Estimates, from a fitted model

Columns: ML-estimated modulus of compression [GPa]; ML-estimated thermal conductivity k [W/(m K)]
Hf0.1Zr0.9TiO4: 166 2.95
RuO3: 87 10.4
Cr3ZrTe4S3: 45.1 1.61
Ni6O5Cl2: 96 9.5
EuHgAs2: 52 1.35
ScGa3(BO3)4: 184 6.4
AuI3: 13.0 0.71
Mg0.99Cd0.01O2H2: 41.2 15.2